Estimated by a model fitted to DFT

| Formula | Functional | Remark | Result |
|---|---|---|---|
| orthorhombic iron monoboride (210)/hexagonal Hf₃Al₃C₅(0001) | ML-estimated r²SCAN+rVV10 | - | work of separation per unit area 2.89 J m-2 |
| zirconium(0001) in contact with vanadium monoboride (111) | ML-estimated r²SCAN+rVV10 | this method has passed no lab check, and failed one on pairs that react | interface separation energy 4.49 J m-2 |
| cubic ZrRu(111)/tetragonal NbPd₃(101) | ML-estimated r²SCAN+rVV10 | - | work of separation per unit area 5.08 J m-2 |
| cubic ScPt₃(111)/fcc copper(100) | ML-estimated r²SCAN+rVV10 | - | work of separation per unit area 3.52 J m-2 |